Surrogate-model predictions

Compound	Theory	Remark	Result
I4/mmm TiH2(101) covered by Pnma Ni2Ge(001)	surrogate r²SCAN+rVV10	-	work of separation (WoS) 2.88 J m⁻²
Immm CsO(010) covered by Pnma FeB(001)	surrogate r²SCAN+rVV10	this method failed a lab check: work of separation	work of separation (WoS) 0.48 J m⁻²
Mg(0001) on SiC(110) (zinc blende structure)	surrogate r²SCAN+rVV10	this method failed its lab check	interfacial cleavage energy 2.2 J m⁻²
C2/m Pt3Si(110) covered by I4/mmm TiAl3(101)	surrogate r²SCAN+rVV10	-	work of separation (WoS) 4.1 J m⁻²
F-43m GaAs(100) on P-4m2 AlInAs2(112) [zincblende (110)]	surrogate r²SCAN+rVV10	-	work of separation (WoS) 1.04 J m⁻²
P6/mmm LaZn5(11-21) covered by P63/mmc AuSn(10-11)	surrogate r²SCAN+rVV10	-	work of separation (WoS) 2.23 J m⁻²
R-3m Pt2Te3(0001) covered by P4/mmm NbIr(100)	surrogate r²SCAN+rVV10	-	work of separation (WoS) 1.99 J m⁻²
Pm-3m ThTe(110) covered by P63/mmc Pm(0001)	surrogate r²SCAN+rVV10	-	work of separation (WoS) 1.89 J m⁻²
Immm Sr2PdO3(001) covered by Cccm SrGa2Te4(010)	surrogate r²SCAN+rVV10	-	work of separation (WoS) 0.55 J m⁻²
R-3 Ba2BiSbO6(01-12) on Fm-3m RbF(100)	surrogate r²SCAN+rVV10	-	work of separation (WoS) 0.55 J m⁻²
Fm-3m AcH2(111) covered by P-31m Ta2N(10-10)	surrogate r²SCAN+rVV10	-	work of separation (WoS) 2.42 J m⁻²
P4/mmm TlAlF4(001) covered by P-4m2 AlGaAs2(100) [zincblende (110)]	surrogate r²SCAN+rVV10	-	work of separation (WoS) 0.19 J m⁻²
Pnma BaBr2(100) covered by P63mc CuI(10-10)	surrogate r²SCAN+rVV10	-	work of separation (WoS) 0.22 J m⁻²
Fd-3m LiZn(100) on Fm-3m Pd(100)	surrogate r²SCAN+rVV10	-	work of separation (WoS) 3.52 J m⁻²
Pm-3n Mo3Ga(110) on Pmc21 ScAlN2(110) [wurtzite (10-10)]	surrogate r²SCAN+rVV10	this method failed a lab check: work of separation	work of separation (WoS) 2.89 J m⁻²
F-43m InP(111)A covered by P63/mmc WSe2(0001)	surrogate r²SCAN+rVV10	-	work of separation (WoS) 0.34 J m⁻²
Im-3m V(100) covered by P63/mmc Ti3Al(0001)	surrogate r²SCAN+rVV10	-	work of separation (WoS) 3.95 J m⁻²
Co(0001)/PtSi(011) interface	surrogate r²SCAN+rVV10	this method has passed no lab check, and failed one on pairs that react	interfacial cleavage energy 3.22 J m⁻²
Fd-3m LiGa(111) covered by P63/mmc C(0001)	surrogate r²SCAN+rVV10	-	work of separation (WoS) 0.51 J m⁻²
Pmmm KAuO2(001) covered by Pnma CaH2(001)	surrogate r²SCAN+rVV10	-	work of separation (WoS) 0.25 J m⁻²
I4/mmm MoSi2(001) covered by Cmcm CaTi2O4(010)	surrogate r²SCAN+rVV10	-	work of separation (WoS) 2.44 J m⁻²
Cu(111)/ScN(001) interface	surrogate r²SCAN+rVV10	this method failed its lab check	interfacial cleavage energy 1.56 J m⁻²
Fd-3m YRh2(111) covered by P4/mmm FePt(001)	surrogate r²SCAN+rVV10	-	work of separation (WoS) 3.63 J m⁻²
I4/mcm Nb5Si3(110) covered by Fm-3m Cu(100)	surrogate r²SCAN+rVV10	-	work of separation (WoS) 3.57 J m⁻²